Machine-learning estimates, not calculations

IGZO in P2/m, #10, sodium–nitrogen defect pair (Na_{In}–N_{i}), an ordered alloy | estimated hybrid DFT (HSE06) (remark: shallow levels aren't counted) | transition level above valence band (0/-1) 2.14 eV
wurtzite gallium nitride in P63mc, #186, niobium–beryllium defect pair (Nb_{Ga}–Be_{i}) | estimated hybrid DFT (HSE06) (remark: shallow levels aren't counted) | transition level above valence band (+1/0) 3.2 eV
3C-SiC in F-43m, O on C's site next to S on Si's site | surrogate hybrid DFT (HSE06) (remark: shallow levels aren't counted) | transition level above valence band (+1/0) 2.03 eV
monoclinic HfO2 in P21/c, Sr on Hf's site next to interstitial Cr | ML-hybrid DFT (HSE06) (remark: shallow levels aren't counted) | transition level above valence band (0/-1) 3.3 eV
wurtzite aluminum nitride in P63mc, #186, sulfur–selenium defect pair (SN–SeN) | ML-predicted hybrid DFT (HSE06) (remark: shallow levels aren't counted) | transition level above valence band (+2/+1) 4.75 eV
β-gallium oxide in C2/m, #12, fluorine–rhenium defect pair (FO–ReGa) | estimated hybrid DFT (HSE06) (remark: shallow levels aren't counted) | transition level above valence band (+2/+1) 3.05 eV